Approximate values: calculated results with some random noise added.

Result for MoTe2/MoSeTe bilayer (remark: this method failed a lab check: barrier for holes), approximate r2SCAN+rVV10 with HSE06 band edges level, hole barrier from MoSeTe into MoTe2: 0.38 eV.
The approximate r2SCAN (VASP, relaxed, spin orbit: False) prediction for the E_seg (bulk → site) of Sb substituting for Si in atomic layer 2 of the interface between amorphous Ti0.50Si0.50 and Si (site 3, coordinated by 1 Ti and 4 Si, sample 17) is -0.6 eV.
According to approximate r2SCAN, the W_sep (unrelaxed) for largely disordered Ba3Be/a-Al2O3, interfacial oxygen 4.5 nm⁻² (remark: a learned potential made the glass) equals 2.22 J/m^2.
Within the approximate r2SCAN approximation, the trap level Et − Ev (+2/+1) for the vacancy–oxygen complex (VN–ON) in hexagonal GaN takes the value 1.59 eV.
Approximate r2SCAN highest transition state energy for dopant hopping for Cr migration by the vacancy mechanism in Mo (Im-3m, bcc, on Mo's site, paired with a vacancy of Mo): 0.83 eV.
The approximate r2SCAN data give the upper bound for the barrier height of long-range 3-D migration for interstitial argon diffusion in wurtzite GaN (charge state 0) as 1.81 eV.
The approximate HSE06 + spin-orbit coupling value of the electron barrier from Si0.90625Sn0.09375 into Si0.5625Ge0.4375 for Si0.90625Sn0.09375/Si0.5625Ge0.4375 on Si0.40625Ge0.59375(001) is about -0.04 eV.
Approximate r2SCAN predicts the highest transition state energy for dopant hopping for migration of the S_O–v_O pair in β-Ga2O3 (charge state 0) to be about 3.2 eV.
